These calculated values have been blurred a little, so none is exact

We ran approximate HSE06 on a defect pair of a fluorine interstitial defect and a fluorine interstitial defect (F_i–F_i) in monoclinic zirconium oxide (space group P2_1/c) (remark: the host may rearrange around F_i–F_i(0)) and found that its (2-/0) charge transition level above the VBM is 2.99 eV.

We ran approximate HSE06 on a defect pair of aluminum-site calcium and an aluminum-site vacancy (Ca_Al–V_Al) in w-aluminium nitride (remark: Ca_Al–v_Al(-4) may not be converged; Ca_Al–v_Al can rearrange into a lower defect; v_Al can rearrange into a lower defect) and found that its complex binding energy ((Ca_Al–V_Al)^{4-} from Ca_Al^{-} + V_Al^{3-}, positive if bound) is -0.84 eV.

We ran approximate HSE06 on a defect pair of boron-site carbon and nitrogen-site oxygen (C_B–O_N) in h-boron nitride and found that its (0/+) charge transition level above the VBM is 2.71 eV.

When a defect pair of hafnium-site indium and a lithium interstitial defect (In_Hf–Li_i) in monoclinic hafnium dioxide is calculated with approximate HSE06 (remark: some electrons of In_Hf–Li_i(-2) may be the host's own; some electrons of Li_i(-1) may be the host's own), the complex binding energy ((In_Hf–Li_i)^{2-} from In_Hf^{-} + Li_i^{-}, positive if bound) is 0.22 eV.